Machine-learning estimates, not calculations

P-62m TaN(10-10) on Im-3m Li(100) by ML-estimated r2SCAN+rVV10 => work of separation 3.02 J/m²
cubic LaB6(111) covered by rock-salt TbAs(100) by ML-estimated r2SCAN+rVV10 => work of separation 1.08 J/m²